Predictions of a model fitted to DFT for possibly hypothetical materials (not first-principles results):

- calcium zinc nitride Ca₂ZnN (space group Cmcm): ML-r²SCAN interband ε2 at 1.5 eV 8.1
- Be₄B₆O₁₂S (space group I4̄3m): ML-DD-r²SCANH DD-r²SCANH direct–fundamental gap difference Eg,dir − Eg 0.021 eV
- ordered Pa₂Nb₃Si₀.₅Ge₀.₅ (space group R3̄m): ML-r²SCAN cohesive energy 6.33 eV atom⁻¹
- lanthanum indium selenide La₆InSe₅ (space group C2/m): ML-r²SCAN+rVV10 imaginary part of the dielectric constant at a wavelength of 633 nm 6.7
- Ca-Rh-Ir-Sn compound Ca₂Rh₅Ir₂Sn (space group P4/mbm): ML-r²SCAN imaginary part of the dielectric constant at a wavelength of 633 nm 23.7
- C₁₀H₅Tl₂N₃S₄ (space group Cc): ML-r²SCAN+rVV10 estimated band gap volume deformation potential 1.12 eV
- zinc calcium chromium oxide Zn₂CaCrO₆ (space group P1): ML-r²SCAN shifted to the HSE06 gap ideal solar cell efficiency η (thickness L = 0.5 μm, direct absorption) 5.4 %
- Y-Ru-Pd compound Y₄Ru₃Pd (space group P4/mmm): ML-r²SCAN minimum reflectance of the dip 37.6 %
- Sb₃AsSe₃ (space group R3̄m): ML-r²SCAN+rVV10 imaginary part of the dielectric constant at a wavelength of 633 nm 38.3
- beryllium niobium vanadium carbide BeNb₂₁VC₇ (space group P6/mmm): ML-r²SCAN D(EF) with spin-orbit interaction 0.623 per eV per atom
- Mo₇Zr₂SO₆ (space group Imm2): ML-r²SCAN (remark: probably metallic, and in good metals electrons carry most of the heat) theoretical minimum κL 1.37 W/mK
- CoAl (110)/Ru-ended caesium chloride-type RuSi (111) interface: ML-r²SCAN+rVV10 equilibrium interfacial distance d0 1.86 angstrom
- CdSKI (space group Pmn2₁): ML-HSE estimated Eg^dir (with SOC) 2.94 eV
- In-W-Cr compound InW₂Cr (space group F4̄3m): ML-r²SCAN lightness in the CIE L*a*b* color space 79.3
- glassy 44.4TiO₂·38.6GeO₂·17La₂O₃: ML-r²SCAN+rVV10 (remark: a learned potential made the glass) mean cation coordination number 5.70
- scandium tantalum platinum silicide ScTaPt₂Si₂ (space group Pmn2₁): ML-r²SCAN hole density-of-states effective mass 1.51 m_0